{"formula": "Fe (110) deposited on BeO (10−10) (wurtzite structure)", "xc": "ML-r²SCAN+rVV10", "remark": "this method failed a lab check", "work of separation [J m⁻²]": 1.09}
{"formula": "Li2Zn3O4", "sg": "C2/m, #12", "xc": "ML-r²SCAN+U", "bulk modulus K [GPa]": 106}
{"formula": "CrF2", "sg": "C2/m", "case": "(001) surface, from the bulk band edges", "xc": "ML-r²SCAN+U+rVV10", "ionization potential (IP) [eV]": 5.56}
{"formula": "V (110) deposited on Ca-terminated CaSnO3 (010) (orthorhombic perovskite structure)", "xc": "ML-r²SCAN+rVV10 with HSE06 band edges", "electron injection barrier [eV]": -0.06}
{"formula": "(110)-oriented Li3Zn3Ge5 surface", "sg": "P-42m, #111", "xc": "ML-r²SCAN+rVV10", "γ_surf [J m⁻²]": 0.81}
{"formula": "(103)-oriented RaPa4O10 surface", "sg": "I4/mmm, #139", "xc": "ML-r2SCAN", "γ_surf [J m⁻²]": 0.95}
{"formula": "NaGeOsO5", "sg": "C2/c", "xc": "ML-r2SCAN", "ε(0)": 21.2}
{"formula": "ScCu2Ga/F-terminated diamond (111)", "xc": "ML-r2SCAN", "interfacial energy γ [J m⁻²]": -4.97}
{"formula": "Pb2HfSe4", "sg": "Pbam, #55", "xc": "ML-HSE06", "predicted bandgap energy [eV]": 1.38}
{"formula": "K3Rb2Sn5Sb5", "sg": "P6_3mc, #186", "xc": "ML-r2SCAN", "remark": "without LO-TO splitting", "maximum zone-center phonon frequency (no LO-TO splitting) [cm-1]": 192}
{"formula": "Nb4TaC2", "sg": "Cmcm", "xc": "ML-PBEsol", "ΔH_f [eV per atom]": -0.48}
{"formula": "NaCaPd6", "sg": "P6_3/mmc, #194", "xc": "ML-r2SCAN", "ΔH_f [eV per atom]": -0.30}
{"formula": "CaPdMo2O7", "sg": "P-1, #2", "xc": "ML-HSE06", "electronic part of the relative permittivity (ε_el)": 5.61}
{"formula": "amorphous Si26Ge21Se42Te11", "xc": "ML-r²SCAN+D3", "remark": "a learned potential made the glass", "energy of formation [eV per atom]": -0.16}
{"formula": "interface of InxGa1−xP (x = 0.75) with GaAs1−xPx (x = 0.5625), coherently strained to (110)-oriented InP", "xc": "ML-HSE06 + SOC", "remark": "this method failed a lab check", "CBM of GaAs0.4375P0.5625 relative to In0.75Ga0.25P [eV]": -0.04}
{"formula": "Al7Cu12RhO24", "sg": "C2/m, #12", "xc": "ML-r2SCAN", "isotopically pure average lattice thermal conductivity at 300 K (r2SCAN, BTE) [W/m·K]": 13.4}